Formula  Method  Ideal work of separation (unrelaxed) [J m⁻²]
Cu (111)/1L-α-In₂Se₃ (tetrahedral In down)  ML-r2SCAN+rVV10  0.70
Au (110)/1L-WSe₂  ML-r2SCAN+rVV10  0.75
Pd (111)/1L-antimonene  ML-r2SCAN+rVV10  2.09
monolayer WSSe (Se side down) on Ir(110)  ML-r2SCAN+rVV10  1.52
Td-WTe₂/1L-MoSSe (S side down)  ML-r2SCAN+rVV10  0.28
Ru (101̄0)/1L-MoS₂  ML-r2SCAN+rVV10  1.84
Co (0001)/1L-ZrSe₂  ML-r2SCAN+rVV10  1.23
Hf (0001)/1L-PtS₂  ML-r2SCAN+rVV10  4.92
Cu₃Au (111)/1L-ZrSe₃  ML-r2SCAN+rVV10  1.33
Ir (100)/1L-WSSe (S side down)  ML-r2SCAN+rVV10  1.65
PtTe/1L-HfSe₂  ML-r2SCAN+rVV10  0.29
monolayer α-In2Se3 (octahedral In down) on Al(100)  ML-r2SCAN+rVV10  4.03